rhombohedral PrAlO3(11-20)/tetragonal AlInP2(001) [zincblende (100)] heterointerface, lattice match 3 by ML-r2SCAN+rVV10 with HSE06 band edges (remark: 4f levels left out) → conduction band offset Ec(PrAlO3) − Ec(AlInP2) 0.34 eV